According to ML-r2SCAN+rVV10, Y2MgTe4 in No. 62 has an electron effective mass of 0.6 electron masses.
At the ML-HSE06 hybrid DFT level, AlCs6Sb3 in No. 31 shows an estimated band gap of 1.2 eV.
At the ML-r2SCAN with HSE06 band edges level, CdZnTe2 (001) covered by RhO2 (remark: this method failed a lab check) shows an electron barrier of 1.3 eV.
At the ML-r2SCAN+rVV10 level, GeTe8IrI7(110) in No. 6 shows a surface energy of 0.2 J/m².
At the ML-r2SCAN+rVV10 with HSE06 band edges level, tetragonal MnPt (101) deposited on orthorhombic SrSnO3 (010) (remark: this method failed a lab check) shows an electron barrier of 0.7 eV.
According to ML-r2SCAN meta-GGA, Fe2PdLa(101) in No. 51 has a surface energy of 1.2 J/m².
At the ML-r2SCAN meta-GGA level, C24H24MnN6O4 in P-1 (at 300 K) shows an isotopically pure lattice thermal conductivity of 1.7 W/(m K).
According to ML-r2SCAN meta-GGA, CoTi3C3 in No. 63 has a plasma frequency of 2.5 eV.
According to an ML model of a dielectric-dependent hybrid + spin-orbit coupling, the junction between Ag0.5K0.5TaO3 and AgNbO3 on a (001) Ba0.5Pb0.5TiO3 substrate (remark: this method failed a lab check) has a hole barrier from the first layer into the second of -0.6 eV.
According to ML-r2SCAN+rVV10, MoRe3Se2S6 in No. 187 (remark: without LO-TO splitting) has a highest zone-center phonon of 459 cm⁻¹.
According to ML-r2SCAN with HSE06 band edges, a vacancy on the oxygen sublattice in Sn2ZnO3 in No. 62 (remark: further charges may be stable) has a transition level above valence band (+1/0) of 0.7 eV.
At the ML-r2SCAN+rVV10 level, Se90As10 glass (remark: a learned potential made the glass) shows a formation energy of 0.1 eV/atom.
At the ML-r2SCAN and HSE06 level, Ga2MgO4 in No. 227 shows a static dielectric constant of 10.
According to ML-r2SCAN meta-GGA, NbAl5Fe4(001) in No. 123 has an adsorption energy of N by r2SCAN of -1.7 eV.
According to ML-HSE06 hybrid DFT, amorphous Co82Si11Ti7 oxide (remark: a learned potential made the glass) has an estimated gap with tail states of 3.9 eV.
At the ML-r2SCAN+rVV10 level, CaLa6Y2Bi15 in P-3m1 shows a bulk modulus of 52 GPa.
According to ML-r2SCAN with HSE06 band edges, InAs (100) covered by ZrZn2 (remark: this method failed a lab check) has an electron barrier of -0.5 eV.
At the ML-r2SCAN+rVV10 level, Sr3InO in Pm-3m shows a plasma frequency of 2.9 eV.
According to ML-r2SCAN+rVV10, hexagonal Li3As (0001) covered by tetragonal Mo3B2 (100) (remark: this method failed a lab check) has a work of separation of 2.0 J/m².
According to ML-r2SCAN meta-GGA, an isolated Bi impurity in Ge in No. 225 has a heat of solution from its element of 1.3 eV.
At the ML-r2SCAN+rVV10, quasi-harmonic to first order level, Bi2MnSe4 in C2/m shows a mean linear thermal expansion at 300 K by r2SCAN of 15 10⁻⁶/K.
According to ML-r2SCAN+D3, Si14As13Te73 glass (at.%) (remark: a learned potential made the glass) has a formation energy of 0.1 eV/atom.
At the ML-r2SCAN meta-GGA level, the (331) surface of CrIn7 in Fm-3m shows a surface energy of 0.5 J/m².
According to ML-r2SCAN meta-GGA, a solid solution of sulfur in aluminum at a temperature of 400 K has a free energy of segregation to grain boundaries of -1.1 eV.